These calculated values have been blurred a little, so none is exact.

We report the approximate HSE06+SOC valence-band edge of the first layer above that of the second layer for InxGa1−xAs (x = 0.25)/GaAs1−xPx (x = 0.3125), coherently strained to (110)-oriented GaAs as 0.4 eV.
At the approximate HSE06+SOC level, the valence-band edge of the first layer above that of the second layer for InxAl1−xP (x = 0.75)/InxAl1−xP (x = 0.875), coherently strained to (001)-oriented InP is 0.02 eV.
Modelling In0.3125Ga0.6875As0.375Sb0.625/InAs, coherently strained to (001)-oriented InAs with approximate HSE06+SOC, one finds that the valence-band edge of the first layer above that of the second layer is about 0.49 eV.
This section concerns LaxY1−xScO3 (x = 0.5)/SrZrO3, coherently strained to (001)-oriented SrZrO3, whose valence-band edge of the first layer above that of the second layer in approximate dielectric-dependent hybrid+SOC is about 0.5 eV.
Result for β-(AlxGa1−x)2O3 (x = 0.125)/β-AlxIn1−xGaO3 (x = 0.75), coherently strained to (−201)-oriented β-Al0.25Ga1.75O3 (remark: this method failed a lab check: barrier for holes), approximate dielectric-dependent hybrid+SOC level, valence-band edge of the first layer above that of the second layer: -0.19 eV.
Approximate HSE06+SOC predicts the valence-band edge of the first layer above that of the second layer for InP/In0.875Al0.125As0.0625P0.9375, coherently strained to (001)-oriented InP to be about -0.12 eV.
We consider Si0.25Ge0.6875Sn0.0625/Ge on Ge(001), for which the approximate HSE06+SOC valence-band edge of the first layer above that of the second layer is -0.06 eV.
Checked the approximate HSE06+SOC valence-band edge of the first layer above that of the second layer for GaSb/InxAl1−xAs (x = 0.625), coherently strained to (110)-oriented GaSb and got about 0.61 eV.
Modelling In0.1875Al0.8125As0.3125P0.6875/GaAs on GaAs(001) with approximate HSE06+SOC, one finds that the valence-band edge of the first layer above that of the second layer is -0.73 eV.
For KNbO3/BaxSr1−xHfO3 (x = 0.5), coherently strained to (001)-oriented BaSn0.5Ti0.5O3, the valence-band edge of the first layer above that of the second layer at the approximate dielectric-dependent hybrid+SOC level of theory is 0.7 eV.
